Machine-learning estimates, not calculations

1. In0.5Ga0.5As, with In and Ga in alternate (001) planes (the real alloy is mostly random), nearest-neighbour pair of the Hf_Ga substitutional defect and one Mo atom in place of a host Ga atom: estimated HSE06 binding energy (positive if they attract) (Hf_Ga(+1) + Mo_Ga(+1) → Hf_Ga–Mo_Ga(+2)) -0.17 eV